Estimated by a model fitted to DFT

| crystal | method | remark | result |
|---|---|---|---|
| Ni2In3 (01-11) on WTe2 (001) | ML-estimated r2SCAN+rVV10 | - | interface separation energy 0.8 J/m^2 |
| ThN (100) on Pb (111) | ML-estimated r2SCAN+rVV10 | - | interface separation energy 1.4 J/m^2 |
| CoB (210) on Rh (100) | ML-estimated r2SCAN+rVV10 | - | interface separation energy 4.6 J/m^2 |
| PtSn2 (111) on hexagonal Co (0001) | ML-estimated r2SCAN+rVV10 | - | interface separation energy 2.1 J/m^2 |
| CrB4 (001) on Na2S (111) | ML-estimated r2SCAN+rVV10 | this method failed a lab check: work of separation | interface separation energy 0.7 J/m^2 |
| Mo (110)/Al-ended Nb2AlC (0001) | ML-estimated r2SCAN+rVV10 | this method has passed no lab check, and failed one on pairs that react | work of interfacial separation per unit area 4.4 J/m^2 |
| PrB6 (111) on NdB6 (111) | ML-estimated r2SCAN+rVV10 | - | interface separation energy 2.8 J/m^2 |
| Co2Al9 (001) on Ba2In2O5 (100) | ML-estimated r2SCAN+rVV10 | this method failed a lab check: work of separation | interface separation energy 2.7 J/m^2 |
| Sr (001)/MoSi2 (001) | ML-estimated r2SCAN+rVV10 | this method has passed no lab check, and failed one on pairs that react | work of interfacial separation per unit area 2.1 J/m^2 |
| TaB (001) on V3Ge (100) | ML-estimated r2SCAN+rVV10 | - | interface separation energy 4.5 J/m^2 |
| Mg (0001) on ScPd3 (111) | ML-estimated r2SCAN+rVV10 | - | interface separation energy 2.6 J/m^2 |
| Ti2InN (0001) on NbTe4 (111) | ML-estimated r2SCAN+rVV10 | - | interface separation energy 2.9 J/m^2 |
| Pnma Sr3SiO(010) on Fm-3m TbN(100) | ML-estimated r2SCAN+rVV10 | - | interface separation energy 0.9 J/m^2 |
| Cmc21 BaMgF4(010) on P43212 Cu2S(101) | ML-estimated r2SCAN+rVV10 | - | interface separation energy 0.4 J/m^2 |
| R-3m CuRhO2(10-14) on R-3m CuInO2(01-12) | ML-estimated r2SCAN+rVV10 | - | interface separation energy 1.2 J/m^2 |
| hexagonal MoTe2 (0001) on RuAs2 (010) | ML-estimated r2SCAN+rVV10 | - | interface separation energy 0.4 J/m^2 |